Estimated by a model fitted to DFT

- alpha-aluminum(III) oxide, F–Y defect pair (F(i)–Y(Al)): ML-DFT-HSE06 pairing energy (neutral defects, energy cost of separating the pair) 0.72 eV
- hexagonal lanthanum sesquioxide, Si–C defect pair (SiLa–CLa): surrogate DFT-HSE06 pairing energy (neutral defects, energy cost of separating the pair) 2.46 eV
- indium gallium zinc oxide (P2/m, No. 10), Ti–La defect pair (TiGa–LaGa), atomically ordered alloy: ML-DFT-HSE06 (remark: shallow levels aren't counted) (2+/+) thermodynamic transition level above the valence band edge 0.08 eV
- β-gallium sesquioxide, Pd diffusing interstitially, q = +4: surrogate DFT-r2SCAN migration barrier 1.47 eV
- bixbyite scandium sesquioxide, Ag diffusing interstitially, q = 0: surrogate DFT-r2SCAN migration barrier 1.1 eV
- monoclinic hafnium(IV) oxide (P21/c, No. 14), O–Lu defect pair (O(i)–Lu(Hf)): surrogate DFT-HSE06 (remark: shallow levels aren't counted) (-/3-) thermodynamic transition level above the valence band edge 2.7 eV
- zinc monoxide, defect pair of interstitial vanadium and O-site C: ML-estimated DFT-HSE06 (remark: shallow levels aren't counted) (3+/2+) thermodynamic transition level below the conduction band edge 2.15 eV
- α-quartz silicon(IV) oxide, K–Ca defect pair (K(i)–Ca(Si)): ML-estimated DFT-HSE06 pairing energy (Ca(Si)⁰ + K(i)⁺ -> (Ca(Si)–K(i))⁺, energy cost of separating the pair) 1.56 eV
- zinc-blende GaSb (F-43m), Cl on Sb's site next to Ta on Ga's site: ML-DFT-HSE06 pairing energy (n-type limit, EF = Ec, energy cost of separating the pair) 0.53 eV
- C (Fd-3m), Ru migration by the interstitial mechanism, diamond-cubic, charge +1: ML-estimated DFT-r2SCAN migration barrier 2.82 eV
- gallium monoarsenide, Ge diffusing interstitially, q = -2: surrogate DFT-HSE06 migration barrier 1.08 eV
- indium monophosphide, Sb–B defect pair (SbIn–BIn): ML-DFT-HSE06 pairing energy (n-type limit, EF = Ec, energy cost of separating the pair) 0.08 eV
- 4H-carborundum, O–Al defect pair (OC–AlC): ML-predicted DFT-HSE06 (remark: shallow levels aren't counted) (+/0) thermodynamic transition level above the valence band edge 2.43 eV
- cuprite (red copper oxide), Hf–C defect pair (HfCu–CO): ML-estimated DFT-HSE06 (remark: shallow levels aren't counted) (+/0) thermodynamic transition level above the valence band edge 0.24 eV
- 2H-tungsten(IV) selenide (P63/mmc, No. 194), Re–Mg defect pair (ReW–MgW): surrogate DFT-HSE06 pairing energy (Mg(W)⁻ + Re(W)⁺ -> (Mg(W)–Re(W))⁰, energy cost of separating the pair) 0.65 eV
- ZnTe (F-43m), Fe on Zn's site next to Zr on Zn's site: ML-estimated DFT-HSE06 pairing energy (neutral defects, energy cost of separating the pair) 0.22 eV
- aluminium nitride, Mn–Si defect pair (Mn(i)–Si(Al)): surrogate DFT-HSE06 pairing energy (Si(Al)⁺ + Mn(i)⁻ -> (Si(Al)–Mn(i))⁰, energy cost of separating the pair) 1.06 eV
- monoclinic zirconium(IV) oxide, Vac(Zr)-mediated B(Zr) diffusion, q = -5: estimated DFT-r2SCAN migration barrier 2.33 eV
- bixbyite diindium trioxide (Ia-3, No. 206), Nb–N defect pair (NbIn–NO): ML-DFT-HSE06 pairing energy (N(O)⁻ + Nb(In)²⁺ -> (N(O)–Nb(In))⁺, energy cost of separating the pair) 1.33 eV
- HfZrO4 (Pc), Ca on Hf's site next to Mn on Hf's site, an ordered alloy: ML-predicted DFT-HSE06 (remark: shallow levels aren't counted) (-/2-) thermodynamic transition level above the valence band edge 1.39 eV
- hexagonal germanium(IV) oxide, Na–S defect pair (Na(i)–S(O)): estimated DFT-HSE06 pairing energy (neutral defects, energy cost of separating the pair) 0.3 eV
- zircon-type hafnium(IV) silicate, Fe diffusing interstitially, q = +1: ML-DFT-HSE06 migration barrier 0.49 eV
- diamond cubic Si (Fd-3m), P on Si's site next to interstitial H: ML-predicted DFT-HSE06 pairing energy (P(Si)⁺ + H(i)⁻ -> (P(Si)–H(i))⁰, energy cost of separating the pair) 0.95 eV
- BN (F-43m), Pt migration by the interstitial mechanism, zinc-blende, charge +1: ML-predicted DFT-r2SCAN migration barrier 1.69 eV